Ni2Ca5O12 (No. 1)
functional: ML-r2SCAN+U and HSE06
optical polarizability: 30.5 Å³ per formula unit

V4Al3ScSr4O20 (No. 149)
functional: ML-r2SCAN meta-GGA
optical polarizability: 46.5 Å³ per formula unit

Li2CrP2O7 (P21)
functional: ML-r2SCAN+U and HSE06
optical polarizability: 10.9 Å³ per formula unit

Tl2Si2Se3S3 (P-1)
functional: ML-HSE06 hybrid DFT
optical polarizability: 40.2 Å³ per formula unit

Na4P2O5 (Pnna)
functional: ML-HSE06 hybrid DFT
optical polarizability: 12.7 Å³ per formula unit

Sn2Se5 (No. 72)
functional: ML-r2SCAN and r2SCAN+rVV10
optical polarizability: 37.7 Å³ per formula unit

CaBaCsH3S (No. 107)
functional: ML-r2SCAN meta-GGA
optical polarizability: 17.5 Å³ per formula unit

MgAg2F6 (P-1)
functional: ML-r2SCAN+rVV10 and HSE06
optical polarizability: 11.2 Å³ per formula unit

PdRb2H4 (No. 114)
functional: ML-r2SCAN meta-GGA
optical polarizability: 13.0 Å³ per formula unit

ZnLi2F8 (No. 12)
functional: ML-r2SCAN and HSE06
optical polarizability: 10.0 Å³ per formula unit

tellurium(VI) oxide (No. 113)
functional: ML-HSE06 hybrid DFT
optical polarizability: 5.69 Å³ per formula unit

GaAlTeO6 (P63/m)
functional: ML-r2SCAN meta-GGA
optical polarizability: 10.6 Å³ per formula unit

VAg3O2S2 (No. 35)
functional: ML-HSE06 hybrid DFT
optical polarizability: 22.6 Å³ per formula unit

Hg3GeO5 (No. 4)
functional: ML-r2SCAN meta-GGA
optical polarizability: 18.7 Å³ per formula unit

potassium trichloridocuprate(II) (No. 178)
functional: ML-HSE06 hybrid DFT
optical polarizability: 11.8 Å³ per formula unit

SrAlO4Ga (No. 56)
functional: ML-HSE06 hybrid DFT
optical polarizability: 9.1 Å³ per formula unit

SnCsICl2 (No. 71)
functional: ML-r2SCAN and r2SCAN+rVV10
optical polarizability: 27.7 Å³ per formula unit

Rh2HgY2Se7 (No. 227)
functional: ML-HSE06 hybrid DFT
optical polarizability: 52.2 Å³ per formula unit

PtSrO3 (No. 74)
functional: ML-HSE06 hybrid DFT
optical polarizability: 10.2 Å³ per formula unit

Cu2Ga2Te3S (C2)
functional: ML-r2SCAN and r2SCAN+rVV10
optical polarizability: 35.3 Å³ per formula unit

SrCa3Si8O8N8 (No. 1)
functional: ML-HSE06 hybrid DFT
optical polarizability: 33.0 Å³ per formula unit

RuGe (No. 198)
functional: ML-HSE06 hybrid DFT
optical polarizability: 7.2 Å³ per formula unit

Cu2Ni4Ge3O9 (P2/c)
functional: ML-r2SCAN meta-GGA
optical polarizability: 30.1 Å³ per formula unit

Sn2MnPb2O8 (No. 12)
functional: ML-r2SCAN+U and HSE06
optical polarizability: 26.6 Å³ per formula unit

MnCoDy2O6 (No. 5)
functional: ML-HSE06 hybrid DFT
optical polarizability: 15.8 Å³ per formula unit

Sr2CuP2O8 (No. 12)
functional: ML-r2SCAN and HSE06
optical polarizability: 15.4 Å³ per formula unit

Cr2Ge6W3Se2O30 (No. 46)
functional: ML-HSE06 hybrid DFT
optical polarizability: 48.7 Å³ per formula unit

VHfAgO5 (No. 148)
functional: ML-HSE06 hybrid DFT
optical polarizability: 13.6 Å³ per formula unit

Si2Sn3Pb10S20 (No. 2)
functional: ML-r2SCAN meta-GGA
optical polarizability: 85 Å³ per formula unit

Sn2AgGa5S10 (No. 122)
functional: ML-r2SCAN meta-GGA
optical polarizability: 63.0 Å³ per formula unit

HgTl2GeTe4 (No. 121)
functional: ML-r2SCAN and r2SCAN+rVV10
optical polarizability: 48.3 Å³ per formula unit

GaInZnTe3S (No. 1)
functional: ML-HSE06 hybrid DFT
optical polarizability: 33.6 Å³ per formula unit